Machine-learning estimates, not calculations

ML-r2SCAN+rVV10 run on Pm-3m Ni3Ge(111) on a Fd-3m LuRh2(111) substrate finished: work of separation (WoS) = 4.12 J m⁻²
ML-r2SCAN+rVV10 run on P63/mmc NbSe2(0001) on a R-3m PdCoO2(01-12) substrate finished: work of separation (WoS) = 0.91 J m⁻²
ML-r2SCAN+rVV10 run on P6/mmm LaGa2(0001) on a R-3m MgB9N(0001) substrate (remark: this method failed a lab check: work of separation) finished: work of separation (WoS) = 2.24 J m⁻²
ML-r2SCAN+rVV10 run on P213 RuSi(110) on a Fm-3m NaH(100) substrate finished: work of separation (WoS) = 0.98 J m⁻²